All results below come from a machine-learned surrogate that estimates what the named method would give; none is a calculation or measurement. Some random noise has been added.

In the ML-predicted r²SCAN description of the Zn_Si substitutional defect at the plane of contact between W and Si(001) (remark: an idealized interface), the interfacial segregation energy (energy at the preferred interface site, taking the semiconductor interior as zero) is about -2.0 eV.
Result for Rh(111) bonded to ZnO(10-10) with 5.0e14 carbon atoms per square centimetre in between (remark: this method failed a lab check: a work of adhesion's change between two substrates), ML-predicted r2SCAN+rVV10 level, film-substrate work of separation (including relaxation, with the impurity remaining on the surface where it is more stable): about 1.86 J/m^2.
Density functional theory with ML-predicted HSE06 puts the association energy (isolated defects minus complex) for neutral defects for the Pt-Sb pair (Ptᵢ–Sb_Ce) in fluorite cerium(IV) oxide at about 2.8 eV.
The ML-predicted r²SCAN best-site segregation energy for tin on the Si sublattice at the interface of Sr5Ge3 (relaxed from COD 8101451) on Si(110) (remark: an idealized interface) is -0.9 eV.
Density functional theory with ML-predicted r²SCAN puts the segregation energy (minimum dopant energy over interface sites minus its energy within the semiconductor) for the Al/Si(110) heterointerface hosting the C_Si substitutional defect (remark: an idealized interface) at about -1.04 eV.
System: Mo(110)/LaScO3(001) with titanium at a dose of 2.1e14 cm^-2 between film and substrate (remark: this method failed a lab check: a work of adhesion's change between two substrates); functional: ML-predicted r2SCAN+rVV10; relaxed separation work (lower of the values for leaving the impurity on the film or on the substrate): 1.53 J/m^2.
We consider the (Br<sub>N</sub> + Co<sub>B</sub>) complex in zinc blende BN, for which the ML-predicted HSE06 binding energy (positive if they attract) (between neutral defects) is 1.8 eV.
